Calculated results with some random noise added

Formula; Space group; System; Method; Remark; Result
wurtzite ZnO; P63mc; Si on Zn's site next to Sn on Zn's site; approximate HSE; Si_Zn–Sn_Zn(+4) may not be converged; transition level above valence band (+4/+2) 1.57 eV
monoclinic HfO2; P21/c; Nb on Hf's site next to interstitial N; approximate HSE; "Nb_Hf–N_i(-2) can rearrange into a lower defect; Nb_Hf–N_i can rearrange into a lower defect"; transition level above valence band (0/-2) 3.56 eV
AlN; -; Be_{Al}-Vac_{Al} pair; approximate HSE; Be_Al–v_Al can rearrange into a lower defect; transition level above valence band (-1/-2) 1.96 eV
α-Al2O3; R-3c, rhombohedral; Zn_{Al}-Vac_{Al} pair; approximate HSE; "Zn_Al–v_Al(0) can rearrange into a lower defect; Zn_Al–v_Al can rearrange into a lower defect"; transition level above valence band (0/-1) 1.22 eV
ordered Hf0.5Zr0.5O2; Pc, monoclinic; Vac_{O}-Vac_{O} pair, ordered alloy phase; approximate HSE; -; transition level above valence band (0/-2) 5.35 eV
HfSiO4; I41/amd, tetragonal; Ti_{Hf}-Vac_{O} pair; approximate HSE; -; transition level above valence band (+1/0) 3.27 eV
Si; -; Au_{Si}-Na_{i} pair; approximate HSE; -; transition level above valence band (-1/-2) 1.63 eV
InGaZnO4; P2/m, monoclinic; N_{O}-Vac_{O} pair, ordered alloy phase; approximate HSE; -; transition level above valence band (+2/+1) 1.25 eV